| Formula | Theory | Remark | Unrelaxed W_sep [J/m2] |
|---|---|---|---|
| crystalline Ta3TiN4 deposited on ZrO2 | ML-DFT (r2SCAN) | a learned potential made the glass | 1.92 |